Estimates from a network trained on simulations for materials that may not exist.

## intermetallic NiRuIn₂ [P4/mmm], neutral ruthenium monovacancy, at the Ru-rich extreme
ML-r²SCAN results
defect formation enthalpy ΔHf: 0.04 eV

## titanium rhodium nitride Ti₃RhN [Cmcm], neutral titanium monovacancy, at the Ti-rich extreme
ML-r²SCAN results
defect formation enthalpy ΔHf: 3.52 eV

## CaSc2HfTe6 [C2/m], neutral Te vacancy, Te-rich
ML-r2SCANh results
defect formation enthalpy ΔHf: 3.55 eV

## Nb3BiSe3 [P63/m], neutral Se vacancy, Se-rich
ML-r²SCAN results
defect formation enthalpy ΔHf: 3.59 eV

## ordered Sr₀.₂₅Ca₀.₇₅Se [P-3m1], neutral selenium monovacancy, at the Se-rich extreme
ML-r2SCAN+rVV10 results
defect formation enthalpy ΔHf: 5.15 eV

## lithium actinium titanium oxide LiAcTiO₄ [P4₁22], neutral oxygen monovacancy, at the O-rich extreme
ML-r²SCAN results
defect formation enthalpy ΔHf: 6.07 eV

## hafnium zinc phosphide Hf₆Zn₂₃P [Fm-3m], neutral phosphorus monovacancy, at the P-rich extreme
ML-r²SCAN results
defect formation enthalpy ΔHf: 3.32 eV

## yttrium indium selenide Y₂In₂Se₅ [P-3m1], neutral selenium monovacancy, at the Se-rich extreme
ML-r2SCAN+rVV10 results
defect formation enthalpy ΔHf: 2.46 eV

## intermetallic CaGdHg₂ [Fm-3m], neutral gadolinium monovacancy, at the Gd-rich extreme
ML-r²SCAN results
defect formation enthalpy ΔHf: 1.79 eV

## intermetallic PtZrBa [F-43m], neutral zirconium monovacancy, at the Zr-rich extreme
ML-r²SCAN results
defect formation enthalpy ΔHf: 1.04 eV

## tantalum scandium carbide TaScC [P3m1], neutral carbon monovacancy, at the C-rich extreme
ML-r²SCAN results
defect formation enthalpy ΔHf: 2.77 eV

## intermetallic VCr₂Pt₉ [P4/mmm], neutral platinum monovacancy, at the Pt-rich extreme
ML-r²SCAN results
defect formation enthalpy ΔHf: 1.50 eV

## SnCu2SeS4 [Pmn21], neutral S vacancy, S-rich
ML-r²SCAN results
defect formation enthalpy ΔHf: 1.04 eV

## C₇F₈P₂N [P2₁/c], neutral fluorine monovacancy, at the F-rich extreme
ML-r2SCAN+rVV10 results
defect formation enthalpy ΔHf: 4.17 eV

## Sr3La2PuN6 [C2/m], neutral N vacancy, N-rich
ML-r²SCAN results
defect formation enthalpy ΔHf: 1.25 eV

## ZnTiO₃ (zinc metatitanate) [C2/c], neutral zinc monovacancy, at the Zn-rich extreme
ML-r²SCAN results
defect formation enthalpy ΔHf: 6.12 eV

## CsLiSb₆O₁₆ [P1], neutral lithium monovacancy, at the Li-rich extreme
ML-r²SCAN results
defect formation enthalpy ΔHf: 6.14 eV

## yttrium gallium telluride Y₃GaTe₂ [C2/m], neutral gallium monovacancy, at the Ga-rich extreme
ML-r2SCAN+rVV10 results
defect formation enthalpy ΔHf: 2.04 eV

## barium nickel silicide Ba₂NiSi₃ [P-62m], neutral silicon monovacancy, at the Si-rich extreme
ML-r²SCAN results
defect formation enthalpy ΔHf: 1.46 eV

## ZnSe (zinc monoselenide) [P6₃mc], neutral zinc monovacancy, at the Zn-rich extreme
ML-r2SCAN+rVV10 results
defect formation enthalpy ΔHf: 3.73 eV

## scandium gallium nickel oxide ScGa₃Ni₄O₁₂ [Im-3], neutral oxygen monovacancy, at the O-rich extreme
ML-r²SCAN results
defect formation enthalpy ΔHf: 1.84 eV

## LiSbAs₂ [I-42d], neutral lithium monovacancy, at the Li-rich extreme
ML-r2SCAN+rVV10 results
defect formation enthalpy ΔHf: 2.27 eV

## intermetallic MgAg₂In₂ [P-3m1], neutral indium monovacancy, at the In-rich extreme
ML-r²SCAN results
defect formation enthalpy ΔHf: 0.89 eV

## intermetallic ScMn₆Rh₆ [P6/mmm], neutral rhodium monovacancy, at the Rh-rich extreme
ML-r²SCAN results
defect formation enthalpy ΔHf: 1.84 eV